Calculated results with some random noise added

formula & system & functional & remark & ε(+2/+1) above the valence band maximum [eV] \\
\hline
monoclinic HfO2 & Sr on the Hf site & approximate HSE06 & the host may rearrange around Sr_Hf(+2); the host may rearrange around Sr_Hf(+1) & 0.31 \\